Surrogate-model predictions

crystal; symmetry; system; theory; remark; result
4H-SiC; P63mc; As_C substitution next to Ti substituting for Si; surrogate HSE06; shallow levels aren't counted; charge transition level (+1/0) below the conduction band minimum 0.8 eV
hexagonal GeO2; -; nearest-neighbour configuration of interstitial Cl and Fe at an interstitial site; ML-predicted HSE06; shallow levels aren't counted; +1/0 level below the conduction band minimum 2.11 eV
α-Al2O3; -; Si_Al substitutional defect with Li at a site normally held by Al as its nearest neighbour; ML-estimated HSE06; shallow levels aren't counted; +1/0 level below the conduction band minimum 7.23 eV
monoclinic HfO2; -; complex of one P atom in place of a host O atom and a vacant Hf site at nearest-neighbour separation; ML-HSE06; shallow levels aren't counted; charge transition level (+3/+1) below the conduction band minimum 2.91 eV
monoclinic ZrO2; P21/c; Fe in place of one Zr atom paired with an extra, interstitial F atom; estimated HSE06; shallow levels aren't counted; transition level below conduction band (+1/0) 4.44 eV
α-quartz SiO2; -; interstitial Fe next to interstitial O; surrogate HSE06; shallow levels aren't counted; ε(-1/-2) measured down from the conduction band edge 1.06 eV